* RhTi2Ge2 (No. 127): ML-r2SCAN modulus of rigidity 88 GPa
* LaFeGe2MoIr2 (C2/m): ML-r2SCAN predicted band gap Eg 0.0 eV
* TiBr3 (2L): ML-r2SCAN+rVV10 (remark: this method failed a lab check) ideal work of separation 0.19 J m-2
* YbLiRb2F6 (No. 225): ML-r2SCAN predicted band gap Eg 1.1 eV
* Li15NaO8 (No. 216), Na self-interstitial: ML-r2SCAN with HSE06 band edges (remark: further charges may be stable) (0/−1) CTL above the VBM 6.1 eV
* Cu2CdGeTe4 (P1): ML-r2SCAN static εr 17
* AgInEr2Te2S2 (No. 9): ML-vdW-DF-cx (remark: 4f levels left out) predicted band gap Eg 0.9 eV
* Al0.125Ga0.875As/In0.75Al0.25P on GaAs(001): ML-HSE06 with spin–orbit coupling (remark: this method failed a lab check) valence band offset Ev(Al0.125Ga0.875As) − Ev(In0.75Al0.25P) 0.4 eV
* KCl(100) (Fm-3m)/Ag2ZnSiS4(010) (Pc) interface: ML-r2SCAN+rVV10 with HSE06 band edges valence band offset Ev(KCl) − Ev(Ag2ZnSiS4) -1.7 eV
* crystalline AgHf on amorphous HfSiO4: ML-r2SCAN (remark: a learned potential made the glass; this method failed a lab check) EWF 3.9 eV
* CH5PO3N2 (No. 10): ML-HSE06 predicted band gap Eg 6.3 eV
* BiMnLaSrS5 (No. 36): ML-r2SCAN hole eff. mass 3.1 m_e
* CdK2GeTeSeS2 (No. 8): ML-r2SCAN r2SCAN-BTE orientationally averaged lattice thermal conductivity at 300 K in the isotopically pure limit 0.7 W/m-K
* MgRh4Zn7 (P-1): ML-r2SCAN predicted band gap Eg 0.0 eV
* (0001)-oriented MnSr4O6 surface (No. 167), from the bulk band edges: ML-r2SCAN+U ionization potential (IP) 4.4 eV
* Al3PSe3 (No. 8), temperature: 300 K: ML-r2SCAN+rVV10 isotopically pure lattice thermal conductivity 12 W/m-K
* Ga7AlO12 (P-1), (010) surface, from the bulk band edges: ML-HSE06 ionization potential (IP) 8.3 eV
* Sr2Au3GaSb4 (P-4m2): ML-r2SCAN+rVV10 predicted band gap Eg 0.0 eV
* Ba0.5Sr0.5Hf0.5Sn0.5O3/KTa0.25Sb0.75O3 heterojunction grown on BiAl0.25Sc0.75O3(001): an ML model of a dielectric-dependent hybrid with spin–orbit coupling (remark: this method failed a lab check) conduction band offset Ec(KTa0.25Sb0.75O3) − Ec(Ba0.5Sr0.5Hf0.5Sn0.5O3) -3.8 eV
* TaNi2Se3 (2L): ML-r2SCAN+rVV10 (remark: this method failed a lab check) ideal work of separation 0.34 J m-2
* GaSb/Hg0.5Cd0.25Mg0.25Se heterojunction grown on AlP0.3125Sb0.6875(110): ML-HSE06 with spin–orbit coupling (remark: this method failed a lab check) valence band offset Ev(GaSb) − Ev(Hg0.5Cd0.25Mg0.25Se) 1.3 eV
* amorphous Al2O3 covered by crystalline Nb3MoC4: ML-r2SCAN (remark: a learned potential made the glass) ideal work of separation with unrelaxed surfaces 1.1 J m-2
* a-Se-Te-S-Si-As (23 at.% Te, 18 at.% S, 14 at.% Si and 12 at.% As, balance Se): ML-r2SCAN+D3 (remark: a learned potential made the glass) formation energy E_f -0.2 eV per atom
* In0.25Ga0.75As0.0625P0.9375/In0.25Al0.75As0.1875P0.8125 heterojunction grown on GaP(001): ML-HSE06 with spin–orbit coupling (remark: this method failed a lab check) valence band offset Ev(In0.25Ga0.75As0.0625P0.9375) − Ev(In0.25Al0.75As0.1875P0.8125) 0.3 eV
* Ni3FeVP3O16 (No. 55): ML-HSE06 predicted band gap Eg 0.2 eV
* Sc12Zn5In (Immm): ML-r2SCAN modulus of rigidity 42 GPa
* Ir(111)/1L-phosphorene contact: ML-r2SCAN+rVV10 work of separation without relaxation 3.4 J m-2
* Bi3InS6 (R3m): ML-r2SCAN+rVV10 r2SCAN-BTE orientationally averaged lattice thermal conductivity at 300 K in the isotopically pure limit 1.5 W/m-K
* In0.5625Al0.1875Ga0.25As/ZnTe heterojunction grown on GaSb(001): ML-HSE06 with spin–orbit coupling (remark: this method failed a lab check) valence band offset Ev(In0.5625Al0.1875Ga0.25As) − Ev(ZnTe) 0.1 eV
* ZrN(100)/1L-arsenene contact: ML-r2SCAN+rVV10 with HSE06 band edges (remark: this method failed a lab check) Schottky barrier to the conduction band 0.3 eV
* Mo2N(001) (I41/amd) on a SiO2(10-10) (P3221) substrate: ML-r2SCAN+rVV10 with HSE06 band edges (remark: this method failed a lab check) Schottky barrier to the conduction band 3.3 eV
* amorphous zinc silicon aluminum oxide (Si/(Zn+Si+Al) = 0.3, Al/(Zn+Si+Al) = 0.19): ML-r2SCAN (remark: a learned potential made the glass) static relative permittivity 9